Q: What does ML-r²SCAN+rVV10 give for aluminum strontium oxide glass (Sr/(Al+Sr) = 0.24) (remark: a learned potential made the glass)?
A: The dens. is 3.40 g/cc.

Task: estimate the ML-r²SCAN+rVV10 result for aluminum tantalum titanium oxide glass (Ta/(Al+Ta+Ti) = 0.36, Ti/(Al+Ta+Ti) = 0.22) (remark: a learned potential made the glass).
Answer: dens. 5.44 g/cc

Q: What does ML-r²SCAN+rVV10 give for silicon magnesium zirconium aluminum oxide glass (Mg/(Si+Mg+Zr+Al) = 0.19, Zr/(Si+Mg+Zr+Al) = 0.15, Al/(Si+Mg+Zr+Al) = 0.15) (remark: a learned potential made the glass)?
A: The dens. is 3.05 g/cc.

Q: What does ML-r²SCAN give for amorphous Ir55B29Co12Mo4 (remark: a learned potential made the glass)?
A: The dens. is 15.20 g/cc.

Task: estimate the ML-r²SCAN+rVV10 result for amorphous Zn84Al8Hf5Sn3 oxide (remark: a learned potential made the glass).
Answer: dens. 5.71 g/cc

Task: estimate the ML-r²SCAN+rVV10 result for silicon phosphorus niobium oxide glass (P/(Si+P+Nb) = 0.13, Nb/(Si+P+Nb) = 0.12) (remark: a learned potential made the glass).
Answer: dens. 2.50 g/cc

Task: estimate the ML-r²SCAN+rVV10 result for SiBaZrON glass (20 at.% Si, 17 at.% Ba, 5.5 at.% Zr, 36.2 at.% O and 21.3 at.% N) (remark: a learned potential made the glass).
Answer: dens. 4.43 g/cc

Task: estimate the ML-r²SCAN+rVV10 result for Ge–As–Te–Se glass (31 at.% Ge, 7 at.% As, 28 at.% Te and 34 at.% Se) (remark: a learned potential made the glass).
Answer: dens. 4.81 g/cc

Q: What does ML-r²SCAN give for amorphous Mo40Co16B22P22 (remark: a learned potential made the glass)?
A: The dens. is 7.79 g/cc.

Q: What does ML-r²SCAN+rVV10 give for amorphous Zn54In31Se8Sn7 oxide (remark: a learned potential made the glass)?
A: The dens. is 6.08 g/cc.

Task: estimate the ML-r²SCAN result for Fe–Nb–Si glass (64 at.% Fe, 14 at.% Nb and 22 at.% Si) (remark: a learned potential made the glass).
Answer: dens. 7.16 g/cc

Q: What does ML-r²SCAN+rVV10 give for In-Zn-Sn-O glass (cation ratio In:Zn:Sn = 51:32:17) (remark: a learned potential made the glass)?
A: The dens. is 6.53 g/cc.

Task: estimate the ML-r²SCAN+rVV10 result for hafnium titanium zirconium oxide glass (Hf₀.₆₆Ti₀.₂₂Zr₀.₁₂O₂) (remark: a learned potential made the glass).
Answer: dens. 7.91 g/cc

Task: estimate the ML-r²SCAN+rVV10 result for gallium magnesium zinc oxide glass (Mg/(Ga+Mg+Zn) = 0.16, Zn/(Ga+Mg+Zn) = 0.15) (remark: a learned potential made the glass).
Answer: dens. 4.93 g/cc

Task: estimate the ML-r²SCAN+rVV10 result for Ag–Si–Sb–Te glass (9 at.% Ag, 18 at.% Si, 12 at.% Sb and 61 at.% Te) (remark: a learned potential made the glass).
Answer: dens. 5.46 g/cc

Task: estimate the ML-r²SCAN+rVV10 result for silicon calcium hafnium phosphorus oxide glass (Ca/(Si+Ca+Hf+P) = 0.11, Hf/(Si+Ca+Hf+P) = 0.05, P/(Si+Ca+Hf+P) = 0.04) (remark: a learned potential made the glass).
Answer: dens. 2.63 g/cc